Estimates, from a fitted model

# ML-estimated forbidden gap [eV]; ML-estimated rigidity modulus [GPa]
aluminium monosulfide 2.6 21.3
Rb3Si3PW3O19 3.6 46.1
K3InSb2O8 3.5 34.9
NaAsSeO5 4.6 26.8
Cs2NiBr4 2.5 5.5
Ta3Br8 0.72 12.6
SrCa9Al2Ru6O25 0.78 56
EuAg2SiSe4 2.0 16.0
Cs2Te0.05Se0.95Cl6 2.8 6.9
Br3N 2.8 5.0
SrZnCu1.54Ag0.46Te4 0.51 18.0
ZrFeSb2O8 [P2/c] 2.2 79
Er2S0.94Se0.06O2 4.3 70
TaClO2 3.7 40.6
Sr1.4Ca0.6CdP2 1.8 31.9
ZrS0.3Se1.7 1.2 24.5
K3As0.5Bi0.5 0.55 6.4
Rb2NaZn3InCl12 4.8 6.9
CsK3Bi2Se5 1.3 11.9
AlSeF3O2 6.0 32.2
Tl1.99Rb0.01HgSnTe4 0.49 11.1
CuGa0.89In0.11Se2 1.6 28.4
Sr0.0875Li0.5GePb1.6625S4 2.1 17.2
Hf0.96Zr0.04TeS 0.63 22.6
BaTiS2Te 0.25 22.9
RhBr3 1.5 13.4
Rb2NaLaBr6 5.2 7.4
VReH4Se4 1.2 12.7
CsNb3NiF9 1.4 33.5
MgCdTe2 2.4 12.9
NdLaAuTe3 0.8 24.3
Lu0.27Tm0.73VO4 3.6 55